Surrogate-model predictions

Q: What does surrogate r2SCAN+rVV10 give for I4/mcm Mo5Si3(100) on I41md TaAs(001)?
A: The work of separation (WoS) is 5.14 J/m2.

Task: estimate the surrogate r2SCAN+rVV10 result for a Cd(0001) coating on Ca-terminated CaSnO3(010) (orthorhombic perovskite type) (remark: this method failed a lab check: a work of adhesion's change between two substrates).
Answer: interfacial cleavage energy 0.72 J/m2

Q: What does surrogate r2SCAN+rVV10 give for TbTe(100) (Fm-3m) grown on Li2PdO2(001) (Immm) (remark: this method failed a lab check: work of separation)?
A: The work of separation (WoS) is 0.76 J/m2.

Task: estimate the surrogate r2SCAN+rVV10 result for MoO2(010) (P21/c) grown on ScB2(0001) (P6/mmm).
Answer: work of separation (WoS) 4.11 J/m2